Estimates from a network trained on simulations for materials that may not exist.

ML-r2SCAN+rVV10 predicts that monoclinic C7H7ICuAsO2 in P2_1/c has a bulk modulus of 12.7 GPa.

ML-HSE06 hybrid DFT gives triclinic Y2ZrO7S in P-1 an electronic permittivity of 3.67.